| compound | symmetry | functional | estimated energy band gap [eV] |
|---|---|---|---|
| Al2Cd3Te6 | C2, no. 5 | ML-r2SCAN | 1.79 |
| Cu2SbO4F | Pma2 | ML-r2SCAN | 0.76 |